These calculated values have been blurred a little, so none is exact

When Zn on Al's site next to Zn on Al's site in 2H-AlN is calculated with approximate HSE06, the transition level above valence band (-1/-2) is 1.82 eV.